Surrogate-model predictions

{"compound": "Al2O3", "space_group": "R-3c", "system": "P migration by the vacancy mechanism, corundum, on O's site, paired with a vacancy of O, charge 0", "method": "surrogate r²SCAN", "migration barrier [eV]": 3.78}
{"compound": "Ag", "space_group": "Fm-3m", "system": "Sn migration by the vacancy mechanism, fcc, on Ag's site, paired with a vacancy of Ag", "method": "ML-r²SCAN", "migration barrier [eV]": 0.61}
{"compound": "rhombohedral LAO", "system": "migration of the nitrogen interstitial, -1 charge state", "method": "surrogate HSE06", "migration barrier [eV]": 1.49}
{"compound": "3C-silicon carbide", "system": "Va_C-mediated Ni_C diffusion, -2 charge state", "method": "surrogate r²SCAN", "migration barrier [eV]": 4.44}
{"compound": "bixbyite yttria", "system": "migration of the scandium interstitial, +1 charge state", "method": "ML-HSE06", "migration barrier [eV]": 1.7}
{"compound": "α-quartz germania", "system": "migration of the bromine interstitial, +3 charge state", "method": "surrogate r²SCAN", "migration barrier [eV]": 1.2}
{"compound": "rutile stannic oxide", "system": "Va_O-mediated Br_O diffusion, +1 charge state", "method": "ML-estimated r²SCAN", "migration barrier [eV]": 2.95}
{"compound": "zinc-blende boron arsenide", "system": "Va_B-mediated Ca_B diffusion, +2 charge state", "method": "estimated r²SCAN", "migration barrier [eV]": 3.38}
{"compound": "wurtzite beryllia", "system": "migration of the platinum interstitial, neutral", "method": "ML-estimated r²SCAN", "migration barrier [eV]": 0.85}
{"compound": "bulk 2H-tungsten diselenide", "system": "migration of the ruthenium interstitial, neutral", "method": "ML-predicted r²SCAN", "migration barrier [eV]": 1.4}
{"compound": "zinc-blende ZnSe", "system": "migration of the antimony interstitial, +1 charge state", "method": "surrogate HSE06", "migration barrier [eV]": 0.66}
{"compound": "zinc-blende cadmium telluride", "system": "migration of the silicon interstitial, +2 charge state", "method": "estimated HSE06", "migration barrier [eV]": 0.77}
{"compound": "rhombohedral lithium tantalate", "system": "migration of the antimony interstitial, +5 charge state", "method": "ML-r²SCAN", "migration barrier [eV]": 3.36}
{"compound": "zinc-blende gallium(III) arsenide", "system": "migration of the iron interstitial, +2 charge state", "method": "ML-r²SCAN", "migration barrier [eV]": 0.57}
{"compound": "rutile titania", "system": "migration of the tungsten interstitial, +4 charge state", "method": "ML-r²SCAN", "migration barrier [eV]": 1.72}
{"compound": "zinc-blende ZnTe", "system": "migration of the silicon interstitial, +2 charge state", "method": "ML-predicted r²SCAN", "migration barrier [eV]": 0.71}